Estimates for ideal, clean interfaces

Q: What does ML-estimated r2SCAN+rVV10 give for the Ce(111)/wolframite-type ZnWO4(010) interface (remark: this method failed a lab check: a work of adhesion's change between two substrates)?
A: The work of separation is 2.04 J/m².

Q: What does ML-estimated r2SCAN+rVV10 give for P63/mmc PtSb(10-10) deposited on Fm-3m Pd(100)?
A: The work of separation is 2.79 J/m².